1. MgHgSn2P4 (magnesium mercury tin phosphide) in I-4: ML-HSE06 with spin-orbit coupling where it matters, averaged at 300 K, over all directions HSE06 mean hole effective mass mh* 0.52 m₀
2. Cs4VZn7CoSe12 in I4: ML-r2SCAN electron effective mass 14.0 m₀
3. MgCdZn3Se5 (magnesium cadmium zinc selenide) in R3m: ML-HSE06 predicted band-gap energy 2.14 eV
4. K2VMo7S16 (potassium vanadium molybdenum sulfide) in P1, S-on-Mo antisite defect: ML-r²SCAN+rVV10 with HSE06 band edges (remark: further charges may be stable) E(+1/0) - E_VBM 0.39 eV
5. Au2BeIn intermetallic in C2: ML-r²SCAN+rVV10 K0 113 GPa
6. NdLuSc2O6 (neodymium lutetium scandium oxide) in P2_1/m: ML-r2SCAN (remark: without LO-TO splitting) highest Γ-point phonon frequency 690 cm^-1
7. Na2CuAlAs2 in Ibam, (100) surface, from the bulk band edges: ML-r²SCAN+rVV10 ionization potential 3.33 eV
8. LaPdCuGe2 (lanthanum palladium copper germanide) in I-4m2, (1 1 0) surface: ML-r2SCAN specific surface energy 1.22 J/m2